None of the values below was calculated or measured; each is a machine-learned estimate of what the named method would yield. Some random noise has been added.

Checked the estimated r2SCAN+rVV10 interfacial work of separation for molybdenum disilicide-type WSi2(101) covered first with an amount of Zr equivalent to 0.75 ML and then with Ga(010) (remark: this method has passed no lab check, and failed one on pairs that react) and got 3.1 J/m2.
The table lists the estimated r2SCAN+rVV10 work of separation for Ru(0001) in contact with ZrC(110) (rock salt structure) across an interface containing 4.0e14 H atoms per square centimetre (remark: this method has passed no lab check, and failed one on pairs that react) as about 4.0 J/m².
The table lists the estimated r2SCAN segregation energy (energy change on moving the dopant from inside the semiconductor to its most stable interface site) for vanadium at an interstitial site at the interface between NbRh3 (relaxed from COD 1539040) and Si(001) (remark: an idealized interface) as -1.8 eV.
This section concerns Pd(001)/HfO2(210) (polar orthorhombic hafnia structure) with 7.0 atoms of C per square nanometre between film and substrate (remark: this method failed a lab check: a work of adhesion's change between two substrates), whose relaxed separation energy per unit area in estimated r2SCAN+rVV10 is 1.02 J/m2.
Estimated r2SCAN interface segregation energy (lowest-energy interface site minus semiconductor bulk site) for S substituting for Si at the interface of Si(111) with an overlayer of PdGa (relaxed from COD 8103055) (remark: an idealized interface): -2.7 eV.
If you need the relaxed work of separation (impurity left on the energetically preferred surface) for the Ni(111)/tetragonal zirconia-type ZrO2(101) stack with 13.2 atoms/nm² of H between the layers (remark: not checked against measurements), estimated r2SCAN gives 0.14 J/m2.
In the case of the Li adatom with one O atom adsorbed on the sheet as its nearest neighbour in monolayer MoTe2, the binding energy (cost of moving the two defects far apart, all species neutral) from estimated HSE06 is about 1.5 eV.
We consider an extra Cu atom between lattice sites at the plane of contact between Li and Si(001) (remark: an idealized interface), for which the estimated r2SCAN interface segregation energy is -0.2 eV.
For the defect in Ge (Fd-3m) made by adding interstitial Al to a cluster of one B substituted next to a vacancy, we find the estimated HSE06 capture energy (drop in energy on adding one neutral interstitial to the neutral cluster) to be 5.95 eV.
System: silicon containing an interstitial Ni atom and Zn substituting for Si as nearest neighbours; functional: estimated HSE06; pairing energy (isolated neutral defects minus neutral pair, positive if bound): 1.49 eV.
At the estimated HSE06 level, the binding energy (neutral pair relative to its separate neutral parts, positive if bound) for a single Sr atom replacing W adjacent to Ru occupying one W site in bulk 2H-WSe2 is about 1.0 eV.
